Read every value below as a machine-learned estimate of what the stated method would give, not as a calculation or measurement. Some random noise has been added.

The short answer is that the ML-HSE06 pairing energy (isolated neutral defects minus neutral pair, positive if bound) for interstitial Ta paired with substitutional Al on the Ti site at nearest-neighbour distance in anatase TiO2 is about 3.4 eV.
The table lists the ML-r2SCAN+rVV10 work of separation (relaxed separated slabs minus the joined interface, per unit area, with the impurity on its preferred side) for a layer of Zn(0001) on a substrate of Ga2O3(100) (β-gallia structure) with O at an areal density of 10.4 nm^-2 sandwiched between them (remark: this method failed a lab check: a work of adhesion's change between two substrates) as 1.37 J/m2.
The entry for the Pd(111)/ZrO2(001) (tetragonal zirconia structure) junction incorporating 3.9e14 atoms/cm² of Cr (remark: not checked against measurements) records the ML-r2SCAN film-substrate work of separation (including relaxation, with the impurity remaining on the surface where it is more stable) as about 1.2 J/m2.
For Te occupying one P site adjacent to the Br_P substitutional defect in GaP, the ML-HSE06 pair dissociation energy (energy needed to split the neutral pair into isolated neutral defects) is 0.0 eV.
ML-HSE06 predicts the pair dissociation energy (energy needed to split the neutral pair into isolated neutral defects) for a complex of a single O vacancy and Ge occupying one Zr site at nearest-neighbour separation in ZrO2 (P21/c) to be 0.3 eV.
For Co(0001) on molybdenum disilicide-type WSi2(001) with O at 1/4 monolayer coverage where the two meet (remark: not checked against measurements), the work of adhesion (energy per area to part the interface into relaxed surfaces, leaving the impurity where the energy is lower) at the ML-r2SCAN level of theory is about 2.5 J/m2.
This section concerns a single N2SV defect in Si (remark: all defects neutral), whose total binding energy in ML-HSE06 is 7.85 eV.
If you need the pair binding energy (neutral charge states, negative if unbound) for orthorhombic Si2N2O containing a single Co interstitial and an extra Cl atom between lattice sites as nearest neighbours, ML-HSE06 gives 4.19 eV.
This section concerns a pair of adjacent defects in zinc-blende InP comprising the Sb_P substitutional defect and Ru at an interstitial site, whose complex binding energy (sum of the two neutral formation energies minus that of the neutral pair) in ML-HSE06 is 0.2 eV.
ML-r2SCAN puts the segregation energy (energy change on moving the dopant from inside the semiconductor to its most stable interface site) for Co at an interstitial site at the interface that Si(001) forms with Ni4B3 (relaxed from COD 1510942) (remark: an idealized interface) at -2.5 eV.
